compound & symmetry & system & functional & remark & result \\
\hline
orthorhombic Zn2PN3 & Cmc2_1 & N self-interstitial & ML-HSE06 & further charges may be stable & transition level ε(1+/0) measured from the VBM 1.5 eV \\
tetragonal SrAu6Si2 & P4/mmm & - & ML-r2SCAN & - & predicted band gap Eg 0.0 eV \\
tetragonal CaCdHfS4 (100) surface & P4_122 & - & ML-r2SCAN+rVV10 & - & surface energy per unit area 0.7 J/m^2 \\
trigonal KNaZn8Ga2 (10-12) surface & P3m1 & - & ML-r2SCAN+rVV10 & - & WF 3.4 eV \\
RuB2 on 4H-SiC(0001) & - & - & ML-r2SCAN with HSE06 band edges & this method failed a lab check & electron barrier height 1.6 eV \\
cubic Rb2AlBO4 & F-43m & missing O atom & ML-r2SCAN with HSE06 band edges & further charges may be stable & transition level ε(0/1-) measured from the VBM 6.0 eV \\
monolayer ZrS2 on RuAl(110) & - & - & ML-r2SCAN+rVV10 with HSE06 band edges & this method failed a lab check & electron barrier height 0.6 eV \\
Te0.58As0.22Ge0.2 glass & - & - & ML-r2SCAN+D3 & a learned potential made the glass & ΔE_form 0.1 eV atom⁻¹ \\